Task: estimate the ML-r2SCAN result for Eu3Mg2Sb3O14 [R-3m].
Answer: magnetization M 0.864 μB per atom

Task: estimate the ML-r2SCAN result for Hf3Ti3Co4Si7As2 [P2/m].
Answer: magnetization M 0.000 μB per atom

Q: What does ML-HSE06 give for KBa2Sc2Ge2O12As [Ibca]?
A: The magnetization M is 0.000 μB per atom.

Q: What does ML-BEEF-vdW give for LaMg11Sb [C2/m]?
A: The magnetization M is 0.000 μB per atom.

Task: estimate the ML-HSE06 result for Mg2AsP [Pca21].
Answer: magnetization M 0.000 μB per atom

Task: estimate the ML-r2SCANh result for GeB2O5 [Amm2].
Answer: magnetization M 0.000 μB per atom

Task: estimate the ML-r2SCAN result for Hf5Sb2H4 [I4/mmm].
Answer: magnetization M 0.000 μB per atom

Q: What does ML-r2SCAN give for Mn2BiSb [P-6m2]?
A: The magnetization M is 1.843 μB per atom.

Task: estimate the ML-r2SCAN result for magnesium cobalt ruthenium silicide (Mg2Co3RuSi4) [P-4m2].
Answer: magnetization M 0.000 μB per atom

Q: What does ML-revTPSS give for tantalum titanium nitride (Ta7Ti2N6) [P-3m1]?
A: The magnetization M is 0.000 μB per atom.

Q: What does ML-r2SCAN+U give for calcium zirconium oxide (Ca2ZrO4) [I41/a]?
A: The magnetization M is 0.000 μB per atom.

Q: What does ML-r2SCAN give for the Ca-La-In compound CaLa5In [P4/mmm]?
A: The magnetization M is 0.004 μB per atom.

Q: What does ML-r2SCAN give for copper antimonide (Cu7Sb4) [C2/m]?
A: The magnetization M is 0.000 μB per atom.

Task: estimate the ML-r2SCAN result for ZrMnRhPd [F-43m].
Answer: magnetization M 1.160 μB per atom

Task: estimate the ML-r2SCAN result for the Y-Ni-Rh-Al compound Y3NiRh2Al3 [P-62m].
Answer: magnetization M 0.000 μB per atom

Task: estimate the ML-r2SCAN result for the Mn-Pd-Au compound MnPdAu2 [Pm].
Answer: magnetization M 0.001 μB per atom